Machine-learning estimates, not calculations

According to surrogate r2SCAN, Re_{i} migration in bulk 2H-moly disulfide (1+ charge state) has a migration barrier of 1.3 eV.
According to surrogate HSE06, Ta migration by the interstitial mechanism in BeO [P63mc] (wurtzite, charge +2) has a migration barrier of 1.75 eV.
According to ML-r2SCAN, K_{i} migration in rutile tin(IV) oxide (1+ charge state) has a migration barrier of 0.38 eV.
At the ML-r2SCAN level, Bi_{i} migration in 4H-carborundum (2+ charge state) shows a migration barrier of 2.59 eV.
According to estimated HSE06, C_{i} migration in zircon-type ZrSiO4 (neutral charge state) has a migration barrier of 1.47 eV.
At the ML-estimated r2SCAN level, Pt migration by the interstitial mechanism in Ga2O3 [C2/m] (β-phase, charge +4) shows a migration barrier of 1.69 eV.
According to ML-r2SCAN, Ti_{i} migration in aluminium nitride (neutral charge state) has a migration barrier of 1.98 eV.
At the ML-r2SCAN level, Pd_{i} migration in gallium monoarsenide (1+ charge state) shows a migration barrier of 0.29 eV.
At the ML-estimated r2SCAN level, B_{i} migration in monoclinic hafnium(IV) oxide (1+ charge state) shows a migration barrier of 1.28 eV.
According to ML-predicted r2SCAN, As_{i} migration in tetragonal zirconium(IV) oxide (3+ charge state) has a migration barrier of 1.89 eV.
According to ML-estimated HSE06, W_{i} migration in ordered crystalline indium gallium zinc oxide (2+ charge state) has a migration barrier of 1.24 eV.
At the ML-r2SCAN level, Mn migration by the interstitial mechanism in ZnTe [F-43m] (zinc-blende, charge +2) shows a migration barrier of 0.61 eV.
At the ML-predicted HSE06 level, Pt migration by the interstitial mechanism in Cu2O [Pn-3m] (cuprite, charge +2) shows a migration barrier of 0.98 eV.